Estimated by a model fitted to DFT

At the ML-estimated r²SCAN+rVV10 level, Sn(101) covered by Na(110) shows a work of separation of 1 J/m².
According to ML-estimated r²SCAN+rVV10, Cu3Au(110) covered by IrO2(110) has a work of separation of 2.2 J/m².
At the ML-estimated r²SCAN+rVV10 level, Al(001)/Li2O(110) (antifluorite type) (remark: this method failed a lab check: a work of adhesion's change between two substrates) shows a work of separation of 1.5 J/m².
At the ML-estimated r²SCAN+rVV10 level, Pmmn Cu3Al(100) on P3121 GeO2(01-11) (remark: this method failed a lab check: work of separation) shows a work of separation of 2.3 J/m².
According to ML-estimated r²SCAN+rVV10, P21/c Pd7Se2(001) on Fm-3m NaCl(100) (remark: this method failed a lab check: work of separation) has a work of separation of 0.5 J/m².
At the ML-estimated r²SCAN+rVV10 level, Pa(101) covered by Cu3Au(111) shows a work of separation of 3.4 J/m².
According to ML-estimated r²SCAN+rVV10, ZrRh3(110) covered by Pd(100) has a work of separation of 4.4 J/m².
At the ML-estimated r²SCAN+rVV10 level, Tl(0001)/Al-terminated Ta2AlC(0001) (211 MAX type) (remark: this method has passed no lab check, and failed one on pairs that react) shows a work of separation of 1.5 J/m².
At the ML-estimated r²SCAN+rVV10 level, Fd-3m LaRh2(100) on Fm-3m BaTe(100) (remark: this method failed a lab check: work of separation) shows a work of separation of 1.2 J/m².
At the ML-estimated r²SCAN+rVV10 level, Ibam Ba2ZnSb2(110) on Fmmm Cs2P3(111) shows a work of separation of 0.5 J/m².
According to ML-estimated r²SCAN+rVV10, ZrSiS(001) covered by Pt(110) has a work of separation of 2 J/m².
According to ML-estimated r²SCAN+rVV10, Fd-3m YPt2(111) on P63/mmc Ti2GaN(10-11) has a work of separation of 3.3 J/m².
According to ML-estimated r²SCAN+rVV10, Fm-3m CoSi2(111) on I41/amd WB(001) has a work of separation of 3.4 J/m².
At the ML-estimated r²SCAN+rVV10 level, P42/mnm IrO2(110) on Fm-3m Ir(100) shows a work of separation of 2.9 J/m².
At the ML-estimated r²SCAN+rVV10 level, P-421c Pd4S(100) on P42/mnm MnF2(110) (remark: this method failed a lab check: work of separation) shows a work of separation of 0.8 J/m².
At the ML-estimated r²SCAN+rVV10 level, GeSb2Te4(0001) covered by Sn(110) (remark: this method failed a lab check: work of separation) shows a work of separation of 0.4 J/m².